crystal & method & remark & result \\
\hline
amorphous Ge25Te75 (at.%) & ML-HSE06 & a learned potential made the glass & predicted gap without tail states 1.23 eV \\
amorphous Sb96La4 oxide & ML-HSE06 & a learned potential made the glass & predicted gap with tail states 3.43 eV \\
amorphous Sr42Al32Si26 oxide & ML-r2SCAN & a learned potential made the glass & predicted gap with tail states 4.06 eV \\
amorphous Al0.63Y0.37O0.982N0.345 & ML-HSE06 & a learned potential made the glass & predicted gap with tail states 3.96 eV \\
amorphous Ge20As26Te45Se9 & ML-HSE06 & a learned potential made the glass & predicted gap without tail states 1.44 eV \\
amorphous Ge36Si28Se36 & ML-HSE06 & a learned potential made the glass & predicted gap without tail states 1.81 eV \\
amorphous (SiO2)0.864(Ta2O5)0.136 & ML-r2SCAN & a learned potential made the glass & predicted gap with tail states 4.26 eV \\
amorphous Ge4Sb13Te56Se27 & ML-HSE06 & a learned potential made the glass & predicted gap without tail states 1.29 eV \\
amorphous Ge9As23Sb20Te35Se13 & ML-HSE06 & a learned potential made the glass & predicted gap without tail states 1.44 eV \\
amorphous Ga4Ge43S53 & ML-r2SCAN+D3 & a learned potential made the glass & predicted gap without tail states 1.79 eV \\
amorphous (La2O3)0.385(SiO2)0.462(Ta2O5)0.154 & ML-HSE06 & a learned potential made the glass & predicted gap with tail states 5.36 eV \\
amorphous Al13Ga10Te32Se45 & ML-r2SCAN+D3 & a learned potential made the glass & predicted gap without tail states 1.16 eV \\